Machine-learning estimates for possibly hypothetical materials (not first-principles results).

| Compound | Space group | Theory | Electron effective mass m* [m_0] |
|---|---|---|---|
| CsH₂PS₄ | P2₁/m | ML-r²SCAN | 1.01 |
| Rb5I4Cl | C222 | ML-r2SCAN+rVV10 | 0.38 |
| Cs₂Cd₂AsI₃ | P4̄m2 | ML-r2SCAN+rVV10 | 0.256 |
| ordered Cd₀.₂₅Zn₀.₇₅O | P3m1 | ML-r2SCAN, without spin-orbit coupling, over all directions | 0.161 |
| AlTlAg₃As₅O₁₇ | P2₁/c | ML-r²SCAN | 0.42 |
| ordered LiCuSi₀.₆Sn₀.₄Se₂ | R3̄m | ML-r²SCAN | 0.38 |
| AlAsO₃ | P2₁/m | ML-r2SCAN+U | 0.91 |
| GaF3 | Cmcm | ML-r²SCAN | 0.54 |
| Cs₂HfBr₆ | Fm3̄m | ML-r2SCAN+rVV10 | 1.95 |
| Tl₂InAsCl₆ | Fm3̄m | ML-r2SCAN+rVV10 | 0.28 |
| Na2IrCuH6 | Pm-3m | ML-r²SCAN | 0.43 |
| Zn₂CoSn₃(PO₄)₆ | P1 | ML-r2SCAN+U | 0.53 |